Formula & Space group & Case & Functional & Remark & Result \\
\hline
non-crystalline Al0.58Si0.23Zr0.19O0.684N0.684 & - & - & ML-r²SCAN+rVV10 & a learned potential made the glass & mass density 3.65 g cm⁻³ \\
non-crystalline Si0.68Sc0.24Ti0.08O0.664N0.811 & - & - & ML-r²SCAN+rVV10 & a learned potential made the glass & formation energy -2.10 eV atom⁻¹ \\
cubic FeCo(110)/tetragonal ZnSnP2(110) interface & - & - & ML-r²SCAN+rVV10 & this method failed a lab check & ideal work of separation 2.67 J m-2 \\
β-(Al0.25Ga0.75)2O3/β-Al0.25In0.25Ga1.5O3 heterostructure on a (010) β-Al0.25Ga1.75O3 substrate & - & - & an ML model of a dielectric-dependent hybrid + SOC & this method failed a lab check & hole barrier from β-Al0.5Ga1.5O3 into β-Al0.25In0.25Ga1.5O3 0.04 eV \\
W & Pm-3n & dilute Ag solute & ML-r2SCAN meta-GGA & - & enthalpy of dissolution of the solute from its elemental form 2.36 eV \\
K3Te3As7Se6S3 & P4/mmm, #123 & - & ML-r²SCAN+rVV10 & - & effective mass (holes) 0.45 m₀ \\
non-crystalline 71B2O3·21P2O5·8Nb2O5 & - & - & ML-r²SCAN+rVV10 & a learned potential made the glass & formation energy -2.48 eV atom⁻¹ \\
a-Ni43Co28Fe20B9 & - & - & ML-r2SCAN meta-GGA & a learned potential made the glass; the modulus is about 15% above a fully relaxed glass's & Young's modulus 140 GPa \\
double-layer MoCdTeO6 & - & - & ML-r²SCAN+rVV10 & this method failed a lab check & W_sep 0.552 J m-2 \\
2L-ZnGa2Te4 (SG 186) & - & - & ML-r²SCAN+rVV10 & this method failed a lab check & W_sep 0.280 J m-2 \\
SrZnCl4 & I4/mcm & at 300 K & ML-r2SCAN meta-GGA & - & κ_lat without phonon-isotope scattering 1.44 W/m·K \\
Ag3Sn on CdS(0001) & - & - & ML-r2SCAN meta-GGA & - & interfacial energy σ 0.43 J m-2 \\
Ba9MgSn2Te6S6 & Fddd & - & ML-r²SCAN+rVV10 & - & predicted electronic band gap 1.54 eV \\
Al2Mn5H3 (aluminum manganese hydride) & R-3m, #166 & - & ML-r2SCAN meta-GGA & - & bulk modulus 88 GPa \\
NRu2 & P2/m, #10 & (100)-oriented surface & ML-r2SCAN meta-GGA & - & work function φ 5.24 eV \\
B2O3(01−11) covered by Fe(110) & - & - & ML-r²SCAN+rVV10 & this method failed a lab check & ideal work of separation 0.71 J m-2 \\